{"compound": "K2AgN", "space_group": "Cmcm", "method": "ML-r²SCAN", "enthalpy of formation [eV atom⁻¹]": 0.01}